Neither calculated nor measured, every value below is a machine-learned model's estimate of what the named method would find. Some random noise has been added.

We report the ML-HSE06 association energy (energy released on pairing, with all species neutral) for a single C atom replacing N and the Br_N substitutional defect side by side in β-Si3N4 as about 5.05 eV.
The predicted segregation energy (final minus initial energy as the dopant leaves the semiconductor interior for the best interface site) for the Al_Si substitutional defect at the boundary between SiGe(001) and a film of V5Si3 (relaxed from COD 1539602) (remark: an idealized interface), using ML-r2SCAN, is -0.7 eV.
This section concerns a vacant site bordered by one P and one Si in substitutional positions in Ge (remark: all defects neutral), whose overall binding energy in ML-HSE06 is 1.2 eV.
In this work, the pairwise binding energy for substitutional Zn on the Ga site in the first coordination shell of an interstitial Nb atom in zinc-blende GaP (remark: all defects neutral) at the ML-HSE06 level is 2.3 eV.
Using ML-HSE06, we find that the overall binding energy for a dopant-vacancy complex of composition BeZn2V in Ge (remark: all defects neutral) is 2.5 eV.
Here the segregation energy (dopant energy at the best interface site minus that inside the semiconductor) for the Zr interstitial placed at the Sc5Si3-on-Si(111) interface (remark: an idealized interface) is given by ML-r2SCAN as about -2.07 eV.
The table lists the ML-HSE06 binding energy (separated minus paired, all defects neutral) for the Ti interstitial adjacent to a single Ru atom replacing Al in LaAlO3 (R-3c) as about 5.26 eV.
Checked the ML-r2SCAN bulk-to-interface transfer energy (dopant energy at the best interface site minus that in the semiconductor) for an extra Sc atom between lattice sites at the CoSi/Si(111) interface (remark: an idealized interface) and got -3.2 eV.
